{"compound": "ZnPt2Zr3", "space_group": "P4/mmm", "method": "ML-r2SCAN", "plasma frequency [eV]": 4.42}
{"compound": "AlNi4B4", "space_group": "P42/n", "method": "ML-r2SCAN", "plasma frequency [eV]": 3.27}
{"compound": "MnSiTe3", "space_group": "Cm", "method": "ML-r2SCAN", "formation energy [eV/atom]": -0.23}
{"compound": "amorphous Ti55Zr45 oxide", "method": "ML-r2SCAN", "remark": "a learned potential made the glass", "static dielectric constant": 27.3}
{"compound": "ZrAgCsH6", "space_group": "P312", "method": "ML-r2SCAN", "mean electron effective mass [m_e]": 0.98}
{"compound": "Na2GeSeO6", "space_group": "P-42m", "method": "ML-r2SCAN", "mean lattice thermal conductivity with one isotope of each element at 300 K by the Boltzmann equation in r2SCAN [W/(m K)]": 4.3}
{"compound": "In2AsP(001) contacted by ScNi", "method": "ML-r2SCAN with HSE06 band edges", "remark": "this method failed a lab check", "electron barrier [eV]": -0.28}
{"compound": "MnHf in contact with ZrO2", "method": "ML-r2SCAN", "remark": "a learned potential made the glass; this method failed a lab check", "effective work function [eV]": 3.73}
{"compound": "Pb(111)–LiAlO2(100) interface", "method": "ML-r2SCAN+rVV10 with HSE06 band edges", "electron barrier [eV]": 2.32}
{"compound": "Sr2Sc2GaRh", "space_group": "Cc", "system": "neutral Sc vacancy, Sc-rich", "method": "ML-r2SCAN", "formation energy [eV]": 1.75}
{"compound": "CoSi2Bi", "space_group": "P21/m", "system": "(001)-oriented surface", "method": "ML-r2SCAN+rVV10", "work function [eV]": 4.13}
{"compound": "CdTe(001) contacted by Ca", "method": "ML-r2SCAN", "interface energy [J/m²]": -3.67}